Estimates for ideal, clean interfaces

{"compound": "Pm-3m PrCd (100) on P63/mmc SrAgP (10-10)", "method": "ML-r²SCAN+rVV10", "remark": "this method failed a lab check: work of separation", "work of separation [J/m²]": 1.54}
{"compound": "Pm-3m CoAl (100) on Cmcm ScGe (001)", "method": "ML-r²SCAN+rVV10", "work of separation [J/m²]": 4.45}